Estimates from a network trained on simulations for possibly hypothetical materials (not first-principles results).

ML-r²SCAN+rVV10 predicts that amorphous Si51Zn38S11 oxide (remark: a learned potential made the glass) has a mass density ρ_m of 3.2 g/cm^3.
ML-r²SCAN+rVV10 gives Nb2Se3 (10-1)/ScNi (110) [P4/mmm], fit 2 (remark: this method failed a lab check) an ideal work of separation (W_sep) of 1.6 J m⁻².
ML-r²SCAN with HSE06 band edges gives ScNiGa2 on CdS(000-1) (remark: this method failed a lab check) an E_c − E_F at the interface of 0.2 eV.
ML-r2SCAN predicts that the (01-18) surface plane of Ca2Ag5Zn12 (R-3m, rhombohedral) has a work function φ of 3.9 eV.